Estimates for ideal, clean interfaces

At the ML-r²SCAN+rVV10 level, Fm-3m SrO(100) on Pm-3m K3AuO(100) shows a separation work of 0.36 J m⁻². At the ML-r²SCAN+rVV10 level, the TiAl3-type NbGa3(001)/anti-K2NiF4-type Ca4Bi2O(001) interface (remark: this method failed a lab check: work of separation) shows a separation work of 1.01 J m⁻². At the ML-r²SCAN+rVV10 level, Fm-3m Li2Te(110) on P-4m2 AlInP2(112) [zincblende (110)] shows a separation work of 0.42 J m⁻². According to ML-r²SCAN+rVV10, the Hf-terminated orthorhombic perovskite-structured SrHfO3(010)/K(110) interface (remark: this method failed a lab check: a work of adhesion's change between two substrates) has an ideal work of separation (W_sep) of 0.7 J m⁻². At the ML-r²SCAN+rVV10 level, the monoclinic CuAl(11-2)/orthorhombic InOF(101) interface (remark: this method failed a lab check: work of separation) shows a separation work of 1.7 J m⁻². According to ML-r²SCAN+rVV10, the orthorhombic perovskite-structured LaGaO3(120)/Re(0001) interface (remark: this method failed a lab check: a work of adhesion's change between two substrates) has an ideal work of separation (W_sep) of 1.66 J m⁻². At the ML-r²SCAN+rVV10 level, the tetragonal NbRu(101)/orthorhombic Pd3S(001) interface shows a separation work of 3.26 J m⁻². According to ML-r²SCAN+rVV10, the cubic PbTiO3(110)/chalcopyrite MgGeP2(110) interface has a separation work of 1.49 J m⁻². At the ML-r²SCAN+rVV10 level, Pbca ZnAs(100) on I41/a SrWO4(101) shows a separation work of 0.44 J m⁻². According to ML-r²SCAN+rVV10, the orthorhombic OsP2(010)/scheelite-type CaZnF4(101) interface has a separation work of 0.94 J m⁻². At the ML-r²SCAN+rVV10 level, the N-terminated TaN(0001) (tungsten carbide type)/Ir(111) interface (remark: this method has passed no lab check, and failed one on pairs that react) shows an ideal work of separation (W_sep) of 2.52 J m⁻². According to ML-r²SCAN+rVV10, the orthorhombic Pd7Se4(010)/hexagonal YSF(0001) interface (remark: this method failed a lab check: work of separation) has a separation work of 0.48 J m⁻². According to ML-r²SCAN+rVV10, the bct In(001)/monoclinic NbAs2(001) interface has a separation work of 1.87 J m⁻². According to ML-r²SCAN+rVV10, the NaCl-type GdSb(100)/tetragonal SnO2(100) interface (remark: this method failed a lab check: work of separation) has a separation work of 1.55 J m⁻². According to ML-r²SCAN+rVV10, the rhombohedral RbLuO2(0001)/tetragonal KN3(100) interface has a separation work of 0.31 J m⁻². At the ML-r²SCAN+rVV10 level, the hexagonal Ru(10-10)/cubic Ge(100) interface (remark: this method failed a lab check: work of separation) shows a separation work of 3.62 J m⁻². At the ML-r²SCAN+rVV10 level, Pm-3m ThRh3(110) on P4/mmm FePt(101) shows a separation work of 3.67 J m⁻². At the ML-r²SCAN+rVV10 level, the rhombohedral HgIn(10-14)/t-HfO2(101) interface (remark: this method failed a lab check: work of separation) shows a separation work of 0.63 J m⁻². According to ML-r²SCAN+rVV10, P4/mbm Mo3B2(110) on P4/mbm Ta3B2(110) has a separation work of 7.79 J m⁻². At the ML-r²SCAN+rVV10 level, the body-centered cubic Mo(110)/tetragonal BaAu2O4(101) interface (remark: this method failed a lab check: work of separation) shows a separation work of 2.12 J m⁻². At the ML-r²SCAN+rVV10 level, Fm-3m ZrN(100) on Fm-3m ScN(100) (remark: this method failed a lab check: work of separation) shows a separation work of 3.57 J m⁻². At the ML-r²SCAN+rVV10 level, the oP10-CrB4(001)/hexagonal ZrNi3(0001) interface shows a separation work of 5.07 J m⁻². At the ML-r²SCAN+rVV10 level, the tetragonal Cu2HgSiTe4(110)/rhombohedral RbDyS2(10-14) interface shows a separation work of 0.52 J m⁻². At the ML-r²SCAN+rVV10 level, Fm-3m ScS(100) on Pm-3m BaSnO3(100) (remark: this method failed a lab check: work of separation) shows a separation work of 2.47 J m⁻². At the ML-r²SCAN+rVV10 level, the cubic YPt3(111)/rhombohedral Al4C3(0001) interface (remark: this method failed a lab check: work of separation) shows a separation work of 1.74 J m⁻². At the ML-r²SCAN+rVV10 level, the tetragonal NbAs(001)/hexagonal Co(10-11) interface shows a separation work of 4.66 J m⁻². According to ML-r²SCAN+rVV10, the body-centered cubic Nb(100)/4H SiC(10-10) interface (remark: this method failed a lab check: work of separation) has a separation work of 3.64 J m⁻². At the ML-r²SCAN+rVV10 level, the cubic CoSi2(110)/trigonal SiTe2(10-10) interface shows a separation work of 1.42 J m⁻². At the ML-r²SCAN+rVV10 level, P-3m1 ZrTe2(0001) on Immm K2PtS2(011) (remark: this method failed a lab check: work of separation) shows a separation work of 0.38 J m⁻². According to ML-r²SCAN+rVV10, the cubic LaPd3(100)/cubic LaZn(100) interface has a separation work of 3.45 J m⁻². According to ML-r²SCAN+rVV10, the cubic BAs(111)B/hexagonal K3As(10-10) interface has a separation work of 1.23 J m⁻². According to ML-r²SCAN+rVV10, the tetragonal Mo2N(100)/α-CaF2(111) interface (remark: this method failed a lab check: work of separation) has a separation work of 0.52 J m⁻².